Estimates, from a fitted model

Columns: ML-estimated fundamental band gap [electron-volts]; ML-estimated static dielectric constant
HfSe₁.₁₉S₀.₈₁ is 1.49, 29.3
TaInCo₂Sb₂ is 0.41, 36.8
La2Zn2S5 is 2.68, 18.7
Ca₂CuWO₆ is 2.31, 20.2
Sr₀.₅Ba₀.₅LiAs is 1.51, 18.6
K₈SnSe₆ is 2.25, 7.5
Al₀.₇₁Ga₀.₂₉P is 2.44, 10.1
Pr(AlS2)3 is 2.89, 14.5
Sr9Ce2Al3As11 is 1.06, 17.6
BaSrZr₂N₄ (P4mm) is 1.98, 32.4
CsYS₂ is 3.89, 10.7
Bi2Se1.32Te1.68 is 0.23, 97
K₀.₂₅Cs₀.₇₅MnF₃ is 6.96, 8.1
Mg₀.₇₉Sn₀.₂₁O is 3.73, 14.9
K₀.₇₅Rb₀.₂₅Ag₃Se₂ is 0.97, 13.4
CaRu₂O₄ is 0.60, 13.5